Machine-learning estimates, not calculations

When a film of orthorhombic Ag$_{3}$Sn(100) on bcc Cr(110) is calculated with surrogate r²SCAN+rVV10, the work of separation is 2.89 J/m².

We ran surrogate r²SCAN+rVV10 on a film of cubic Cu$_{3}$Au(111) on orthorhombic NbB(001) and found that its work of separation is 3.51 J/m².

We ran surrogate r²SCAN+rVV10 on a film of orthorhombic W$_{2}$C(010) on trigonal SrZn$_{2}$P$_{2}$(0001) (remark: this method failed a lab check: work of separation) and found that its work of separation is 2.63 J/m².

When Ir(001) on InTaO4(010) (wolframite structure) is calculated with surrogate r²SCAN+rVV10 (remark: this method failed a lab check: a work of adhesion's change between two substrates), the work of separation is 1.69 J/m².